Estimated by a model fitted to DFT

tetragonal V3B2 (100)/chalcopyrite CuBS2 (110) junction by ML-r2SCAN+rVV10 (remark: this method failed a lab check: work of separation) => work of separation 2.6 J/m²
cubic Li2Se (110)/tetragonal SrS2 (001) junction by ML-r2SCAN+rVV10 => work of separation 0.7 J/m²